{"formula": "Ti2SiTe2(0001)", "sg": "R-3m", "xc": "ML-r2SCAN+rVV10", "work function [eV]": 5.13}
{"formula": "CsMgF3", "sg": "P63/mmc", "case": "(10-10) surface", "xc": "ML-r2SCAN+rVV10", "ionization potential [eV]": 6.84}
{"formula": "VRhAg(0 0 1)", "sg": "Pnma", "xc": "ML-DFT (r2SCAN)", "work function [eV]": 4.19}
{"formula": "Sr3ZnAl3", "sg": "C2/m", "xc": "ML-DFT (r2SCAN)", "resistivity at 300 K [μΩ cm]": 64}
{"formula": "Sr4Ni4Sn3Se9S4", "sg": "P-1", "xc": "ML-r2SCAN+rVV10", "bulk modulus [GPa]": 43.5}
{"formula": "Mg3GaN3(0 0 1)", "sg": "P2/m", "case": "from the bulk band edges", "xc": "ML-DFT (r2SCAN)", "ionization potential [eV]": 3.92}
{"formula": "KGe3Bi", "sg": "I4mm", "xc": "ML-DFT (r2SCAN)", "energy of formation [eV per atom]": -0.03}
{"formula": "H-terminated diamond(111) contacted by Os", "xc": "ML-DFT (r2SCAN)", "interface energy [J/m²]": 2.56}